Estimated by a model fitted to DFT

At the ML-predicted r2SCAN+rVV10 level, tetragonal barium peroxide (001) grown on trigonal MgO2H2(0001) shows an ideal work of separation of 0.46 J/m².

According to ML-predicted r2SCAN+rVV10, I-42d MgGeAs2(110) on Fm-3m Na2O(111) has an ideal work of separation of 0.29 J/m².

According to ML-predicted r2SCAN+rVV10, hexagonal niobium nitride (10-10) grown on orthorhombic vanadium monoboride (010) has an ideal work of separation of 5.39 J/m².

According to ML-predicted r2SCAN+rVV10, orthorhombic BaSiN2(010) grown on cubic strontium titanate (110) has an ideal work of separation of 0.6 J/m².